ML-r2SCAN+U predicts that the (100) surface of HfPtO4 (I41md) (from the bulk band edges) has an EA of 5.40 eV.
ML-r2SCAN+U gives the (10-1) facet of MnRbHP3O10 (C2/c) (from the bulk band edges) an EA of 6.01 eV.
ML-HSE06 gives the (111) facet of K3BS3 (C2/c) (from the bulk band edges) an EA of 0.97 eV.
ML-HSE06 predicts that the (100) facet of Cu3Ga10Be3Se9S10 (C2221) (from the bulk band edges) has an EA of 4.22 eV.
ML-r2SCAN gives the (011) facet of ordered Sr1.5Ca0.5Sn (Ibam) (from the bulk band edges) an EA of 2.37 eV.
ML-r2SCAN predicts that the (11-1) facet of Zn5Al10MgP2C9 (P21/c) (from the bulk band edges) has an EA of 3.18 eV.
ML-r2SCAN predicts that the (011) facet of strontium metavanadate (P-1) (from the bulk band edges) has an EA of 4.84 eV.
ML-HSE06 predicts that the (10-10) facet of hexagonal dirubidium hexafluoromanganate (from the bulk band edges) has an EA of 3.11 eV.
ML-r2SCAN predicts that the (112) facet of YSbS4 (I41/acd) (from the bulk band edges) has an EA of 4.97 eV.
ML-HSE06 predicts that the (11-1) surface of CsHoW2O8 (P2/c) (from the bulk band edges) (remark: 4f levels left out) has an EA of 2.97 eV.
ML-r2SCAN gives the (101) surface of Sr5Bi4SeO18 (I-42m) (from the bulk band edges) an EA of 3.48 eV.
ML-r2SCAN gives the (30-1) facet of Ta3LaO9 (P21/m) (from the bulk band edges) an EA of 3.48 eV.
ML-r2SCAN predicts that the (100) facet of K2CsSiF7 (P4/mbm) (from the bulk band edges) has an EA of -0.81 eV.
ML-HSE06 gives the (100) facet of GaB3O6 (P-1) (from the bulk band edges) an EA of 3.03 eV.
ML-HSE06 gives the (011) facet of lithium bisulfate (P21/c) (from the bulk band edges) an EA of 0.68 eV.
ML-HSE06 gives the (012) facet of AgLu3O6 (P-1) (from the bulk band edges) an EA of 4.87 eV.
ML-HSE06 gives the (001) facet of NbNd3O7 (Cmcm) (from the bulk band edges) (remark: 4f levels left out) an EA of 1.79 eV.
ML-r2SCAN+rVV10 predicts that the (001) facet of VSnNa2Te4 (P-42m) (from the bulk band edges) has an EA of 3.83 eV.
ML-r2SCAN gives the (100) facet of Cd3Zn15NbTa8N27 (Amm2) (from the bulk band edges) an EA of 3.07 eV.
ML-r2SCAN predicts that the (001) surface of Li15Y2Er3O15 (Pm) (from the bulk band edges) (remark: 4f levels left out) has an EA of -0.53 eV.
ML-r2SCAN+rVV10 predicts that the (010) facet of SrK2Cl4 (C2221) (from the bulk band edges) has an EA of 1.00 eV.
ML-r2SCAN predicts that the (101) surface of ZnGa2SnN4 (I-42m) (from the bulk band edges) has an EA of 4.52 eV.
ML-HSE06 gives the (10-1) facet of KSbP2S6 (P21) (from the bulk band edges) an EA of 3.20 eV.
ML-HSE06 predicts that the (110) surface of Ba12Ho8In3Ga3O33 (Ima2) (from the bulk band edges) (remark: 4f levels left out) has an EA of 0.33 eV.
ML-HSE06 gives the (210) facet of manganese monoxide (Fm-3m) (from the bulk band edges) an EA of 1.93 eV.
ML-HSE06 predicts that the (10-1) facet of C12H10Na2O6P2 (C2/c) (from the bulk band edges) has an EA of 2.55 eV.
ML-HSE06 gives the (011) surface of NiSn2F6 (P-1) (from the bulk band edges) an EA of 2.81 eV.
ML-HSE06 gives the (20-23) facet of Al3ScC3 (P63/mmc) (from the bulk band edges) an EA of 3.61 eV.
ML-HSE06 gives the (11-2) surface of TaSeF5 (C2/c) (from the bulk band edges) an EA of 4.91 eV.
ML-r2SCAN gives the (010) facet of WGaN3 (Cc) (from the bulk band edges) an EA of 3.87 eV.
ML-r2SCAN gives the (11-20) facet of AlZnAsS (R3m) (from the bulk band edges) an EA of 3.69 eV.
ML-r2SCAN+U gives the (101) surface of KNa2FeO3 (Pnma) (from the bulk band edges) an EA of 0.25 eV.